Learned estimates of DFT results for materials that may not exist (not simulated directly)

Q: What does ML-DFT-HSE06 give for Tl3SAt [P63/mmc]?
A: The estimated minimum vertical band gap in the presence of SOC is 1.05 eV.

Q: What does ML-DFT-HSE06 give for FrS2ClO8 [R-3]?
A: The estimated minimum vertical band gap in the presence of SOC is 5.32 eV.

Q: What does ML-DFT-HSE06 give for Sr3Ti2ZrN6 [C2/m]?
A: The estimated minimum vertical band gap in the presence of SOC is 1.34 eV.

Task: estimate the ML-r2SCAN+rVV10 result for Cs3Na2Zr3TlBr6Cl12 [Ccc2].
Answer: estimated minimum vertical band gap in the presence of SOC 3.23 eV

Task: estimate the ML-r2SCAN+rVV10 result for KSiTe3 [Cc].
Answer: estimated minimum vertical band gap in the presence of SOC 1.31 eV

Task: estimate the ML-DFT-HSE06 result for Ra2LiIO6 [Fm-3m].
Answer: estimated minimum vertical band gap in the presence of SOC 3.89 eV

Task: estimate the ML-DFT-r2SCAN result for Cs2RhAuF8 [Immm].
Answer: estimated minimum vertical band gap in the presence of SOC 0.88 eV

Q: What does ML-DFT-HSE06 give for SrGa4Te7 [Pmn21]?
A: The estimated minimum vertical band gap in the presence of SOC is 1.63 eV.

Task: estimate the ML-r2SCAN+rVV10 result for Rb2HfICl5 [I4mm].
Answer: estimated minimum vertical band gap in the presence of SOC 3.14 eV

Q: What does ML-DFT-HSE06 give for Cs2Tl4CuPd2I7F8 [C2/m]?
A: The estimated minimum vertical band gap in the presence of SOC is 1.44 eV.

Q: What does ML-DFT-HSE06 give for ThTiO4 [P21]?
A: The estimated minimum vertical band gap in the presence of SOC is 4.72 eV.

Task: estimate the ML-r2SCAN+rVV10 result for Li2SnSiSe4 [Cm].
Answer: estimated minimum vertical band gap in the presence of SOC 1.91 eV

Task: estimate the ML-DFT-HSE06 result for BrAlF6 [Fm-3m].
Answer: estimated minimum vertical band gap in the presence of SOC 4.77 eV

Task: estimate the ML-GW (G₀W₀@r2SCAN) result for Sr5Li3La5Se11S3 [Cmcm].
Answer: estimated minimum vertical band gap in the presence of SOC 2.89 eV

Q: What does ML-DFT-HSE06 give for AgSnSF [P4/nmm]?
A: The estimated minimum vertical band gap in the presence of SOC is 2.13 eV.

Task: estimate the ML-r2SCAN+rVV10 result for Cu2PtF6 [P1].
Answer: estimated minimum vertical band gap in the presence of SOC 0.59 eV

Task: estimate the ML-r2SCAN+rVV10 result for CaSbS2Br [R3m].
Answer: estimated minimum vertical band gap in the presence of SOC 1.62 eV

Task: estimate the ML-DFT-HSE06 result for FrBaNbTe4 [P21/m].
Answer: estimated minimum vertical band gap in the presence of SOC 1.60 eV

Task: estimate the ML-DFT-HSE06 result for GeIBr [P3m1].
Answer: estimated minimum vertical band gap in the presence of SOC 2.67 eV

Q: What does ML-DFT-HSE06 give for Ba3Sr3Ta2N6Cl4 [Pmn21]?
A: The estimated minimum vertical band gap in the presence of SOC is 3.10 eV.

Task: estimate the ML-DFT-HSE06 result for C14H18Br2I2N2 [P-1].
Answer: estimated minimum vertical band gap in the presence of SOC 3.35 eV

Task: estimate the ML-DFT-HSE06 result for Sr4Sb2O [I4/mmm].
Answer: estimated minimum vertical band gap in the presence of SOC 1.49 eV

Task: estimate the ML-DFT-HSE06 result for Rb4AtF3 [Pca21].
Answer: estimated minimum vertical band gap in the presence of SOC 3.49 eV

Task: estimate the ML-DFT-HSE06 result for SrYAuS3 [P21/m].
Answer: estimated minimum vertical band gap in the presence of SOC 0.73 eV

Task: estimate the ML-DFT-r2SCAN result for BaBi2HfO6 [R3].
Answer: estimated minimum vertical band gap in the presence of SOC 2.80 eV

Task: estimate the ML-DFT-HSE06 result for Ca2GaSnP [P21/m].
Answer: estimated minimum vertical band gap in the presence of SOC 0.77 eV

Q: What does ML-DFT-r2SCAN give for Rb3LaPr2O6 [C2/m] (remark: 4f levels left out)?
A: The estimated minimum vertical band gap in the presence of SOC is 3.83 eV.

Task: estimate the ML-DFT-HSE06 result for Ag2HgSnSe2S2 [Fmm2].
Answer: estimated minimum vertical band gap in the presence of SOC 0.51 eV

Task: estimate the ML-GW (G₀W₀@r2SCAN) result for HfGeO4 [P1].
Answer: estimated minimum vertical band gap in the presence of SOC 6.22 eV

Q: What does ML-r2SCAN+rVV10 give for C12H11I2TiN3O2 [P-1]?
A: The estimated minimum vertical band gap in the presence of SOC is 1.61 eV.

Q: What does ML-DFT-HSE06 give for Sc3Ag3HfSe8 [R-3m]?
A: The estimated minimum vertical band gap in the presence of SOC is 1.72 eV.

Task: estimate the ML-r2SCAN+rVV10 result for CuYSnTe3 [P21/m].
Answer: estimated minimum vertical band gap in the presence of SOC 0.90 eV